These calculated values have been blurred a little, so none is exact.

For single-layer BiOBr/Bi (0001), the unrelaxed work of separation expected from approximate r2SCAN+rVV10 is 0.03 J/m².
The entry for single-layer PtS₂/NiAl (110) (remark: the sheet didn't stay whole) records the approximate r2SCAN+rVV10 unrelaxed work of separation as 1.42 J/m².
Checked the approximate r2SCAN+rVV10 unrelaxed work of separation for monolayer PdS2 on Nb(110) (remark: the sheet didn't stay whole) and got about 6.07 J/m².
For Mn3Ir on amorphous SiO2 (remark: a learned potential made the glass), approximate r²SCAN gives the unrelaxed work of separation as 1.04 J/m².
If you need the unrelaxed work of separation for a crystalline RuTa/ZrO₂ stack (remark: a learned potential made the glass), approximate r²SCAN gives 3.6 J/m².
With exchange and correlation described by approximate r2SCAN+rVV10, the unrelaxed work of separation for single-layer SnS/Al (100) is about 0.66 J/m².
The approximate r²SCAN data give the unrelaxed work of separation for a largely disordered HfTl/HfO₂ stack, interfacial oxygen 2 nm⁻² (remark: a learned potential made the glass) as 3.26 J/m².
Approximate r2SCAN+rVV10 predicts the unrelaxed work of separation for single-layer HfS₂/TiN (100) to be about 0.9 J/m².
Entry for Sr3Hf on amorphous SiO2 (remark: a learned potential made the glass): approximate r²SCAN unrelaxed work of separation = 3.90 J/m².
Applied to single-layer ZrS₂/Ni (111), approximate r2SCAN+rVV10 gives the unrelaxed work of separation as 1.2 J/m².
System: an OsZr/Al₂O₃ stack (remark: a learned potential made the glass); functional: approximate r²SCAN; unrelaxed work of separation: about 2.79 J/m².
At the approximate r²SCAN level, the unrelaxed work of separation for a Ta₃Ga/ZrO₂ stack (remark: a learned potential made the glass) is about 2.82 J/m².
We report the approximate r2SCAN+rVV10 unrelaxed work of separation for monolayer BiOI on NiAl(110) as about 0.53 J/m².
The approximate r²SCAN functional places the unrelaxed work of separation for a crystalline MoTaC₂/Al₂O₃ stack, interfacial oxygen 7 nm⁻² (remark: a learned potential made the glass) at 1.3 J/m².
[approximate r2SCAN+rVV10] The unrelaxed work of separation for monolayer GaSe on Ru(10-11) is 0.90 J/m².
For a system consisting of single-layer WSSe (S side down)/Nb (100) (remark: the sheet didn't stay whole), the approximate r2SCAN+rVV10 unrelaxed work of separation is 3.4 J/m².
Within the approximate r²SCAN approximation, the unrelaxed work of separation for Cu on amorphous HfO2 (remark: a learned potential made the glass) takes the value about 0.9 J/m².
